Estimates, from a fitted model

# ML-estimated direct band gap [electron-volts]; ML-estimated shear modulus [GPa]
InH5Se2O8: 5.52 15.4
TiF0.01Cl0.99O: 2.09 25.3
GeC: 4.28 164
EuNO4: 2.58 27.4
SrLa2O4: 5.13 48.1
(CH3OH3)3P2Br9: 4.69 4.82
Sr2ScSbS6: 2.21 27.2
NiGa2Te4: 0.65 18.2
Ag4GaTl3Ta2S10: 2.46 11.4
PrGd2N3: 1.31 88
Ga1.1Fe0.9O3: 2.94 84
Al2Mg3C3N8: 5.80 40.3
RbCrS2: 2.46 36.1
BiZn6Te10: 0.91 16.7
Hf0.5Ta0.68N0.5O1.32: 1.64 121
Eu6GeSe10: 1.15 23.5